Q: What does ML-r²SCAN give for LaGaO$_3$ (space group Pm$\bar{3}$m)?
A: The Debye temperature Θ$_D$ based on the mean phonon frequency ⟨ω⟩ is 595 K.

Task: estimate the ML-r²SCAN result for orthorhombic Ca$_2$Ge.
Answer: Debye temperature Θ$_D$ based on the mean phonon frequency ⟨ω⟩ 274 K

Q: What does ML-r2SCAN+rVV10 give for NaGeP (space group P63mc)?
A: The Debye temperature Θ$_D$ based on the mean phonon frequency ⟨ω⟩ is 370 K.

Q: What does ML-r2SCAN+U give for PbNiMnO$_6$ (space group P312)?
A: The Debye temperature Θ$_D$ based on the mean phonon frequency ⟨ω⟩ is 739 K.

Task: estimate the ML-r2SCAN+rVV10 result for CrSiTe$_3$ (space group R$\bar{3}$).
Answer: Debye temperature Θ$_D$ based on the mean phonon frequency ⟨ω⟩ 328 K

Q: What does ML-r²SCAN give for GaGe$_3$ (space group Cmme)?
A: The Debye temperature Θ$_D$ based on the mean phonon frequency ⟨ω⟩ is 308 K.

Task: estimate the ML-r2SCAN+U result for Sr$_3$Ta$_2$VO$_9$ (space group P$\bar{3}$m1).
Answer: Debye temperature Θ$_D$ based on the mean phonon frequency ⟨ω⟩ 612 K

Task: estimate the ML-r²SCAN result for Ta$_4$Nb$_3$InFe$_2$N$_6$ (space group Fd$\bar{3}$m).
Answer: Debye temperature Θ$_D$ based on the mean phonon frequency ⟨ω⟩ 589 K